ML-r²SCAN gives (ZnO)₀.₇₄₅(MgO)₀.₁₇₃(WO₃)₀.₀₆₁(Ga₂O₃)₀.₀₂ glass (remark: a learned potential made the glass) an εs of 12.9.
ML-r²SCAN gives As4 Ba4 Zr1 (P1̄) a formation energy from the elements of -1.35 eV per atom.
ML-r2SCAN+rVV10 with HSE06 band edges predicts that the cubic RbBr(100)/monoclinic Bi₂Se₃O₁₀(100) heterointerface has a valence band discontinuity ΔEv (positive if higher in RbBr) of 1.33 eV.
ML-r²SCAN gives C1 Cl1 O2 Tl1 (Pm) a hole mass of 1.85 m_e.
ML-r2SCAN+rVV10 gives face-centered cubic Al(110) covered by orthorhombic GeS(001) (remark: this method failed a lab check) an ideal work of separation (W_sep) of 0.96 J/m^2.
ML-r²SCAN predicts that Co4 Hf1 Sn6 (I4̄2m) has a Drude plasma frequency of 2.75 eV.
ML-r²SCAN gives amorphous Si62K32B6 oxynitride with 45% N (remark: a learned potential made the glass) an εs of 7.12.
ML-r2SCAN+rVV10 gives I4/mmm Ca4As2O(001) on R-3 ZnTiO3(0001) (remark: this method failed a lab check) an ideal work of separation (W_sep) of 1.45 J/m^2.